Predictions of a model fitted to DFT for known or invented materials.

Q: What does ML-DFT (r2SCAN) give for the interface between Tl3Hf and Al2O3, interfacial oxygen 4.5 nm⁻² (remark: a learned potential made the glass; this method failed a lab check)?
A: The effective work function is 4.3 eV.

Task: estimate the ML-DFT (r2SCAN) result for the interface between largely disordered Lu and HfSiO4, interfacial oxygen 2 nm⁻² (remark: a learned potential made the glass; this method failed a lab check).
Answer: effective work function 3.6 eV

Q: What does ML-DFT (r2SCAN) give for the interface between crystalline Zr3Hf and ZrO2 (remark: a learned potential made the glass; this method failed a lab check)?
A: The effective work function is 3.6 eV.

Q: What does ML-DFT (r2SCAN) give for the interface between crystalline Ti3Ni and Al2O3, interfacial oxygen 2 nm⁻² (remark: a learned potential made the glass; this method failed a lab check)?
A: The effective work function is 3.7 eV.

Task: estimate the ML-DFT (r2SCAN) result for the interface between Lu3Ta and ZrO2 (remark: a learned potential made the glass; this method failed a lab check).
Answer: effective work function 3.6 eV

Task: estimate the ML-DFT (r2SCAN) result for the interface between AlTl and SiO2 (remark: a learned potential made the glass; this method failed a lab check).
Answer: effective work function 3.8 eV

Task: estimate the ML-DFT (r2SCAN) result for the interface between largely disordered IrZr and Al2O3, interfacial oxygen 2 nm⁻² (remark: a learned potential made the glass; this method failed a lab check).
Answer: effective work function 3.8 eV

Task: estimate the ML-DFT (r2SCAN) result for the interface between Ti3Ta and Al2O3 (remark: a learned potential made the glass; this method failed a lab check).
Answer: effective work function 3.7 eV